- ordered Mg₀.₂₅Hg₀.₂₅Cd₀.₅Se in I4̄2m, #121, In(Cd) center, in the growth limit that most favours this defect: ML-r2SCAN+rVV10 with HSE06 band edges (remark: further charges may be stable) defect formation energy with E_F halfway between the VBM and CBM -0.29 eV
- Ba₂AuZrTe₅ in Cmc2₁, #36: ML-r2SCAN+rVV10 modulus of rigidity 16.1 GPa
- Rb₂Mg(CO₃)₂ in R3̄, #148, (011̄8) surface plane: ML-r2SCAN ionization energy 4.73 eV
- SiO₂ (101) (I4̄2d)/TiO₂ (101) (P4₂/mnm) interface: ML-r2SCAN+rVV10 with HSE06 band edges valence band discontinuity ΔE_v (positive if higher in the film) -1.54 eV